Calculated results with some random noise added

We ran approximate r2SCAN on the +2 state of Zn in interstitial configuration in 4H-SiC and found that its energy barrier for diffusion (excluding formation) (within the (0 0 1) plane) is 1.27 eV.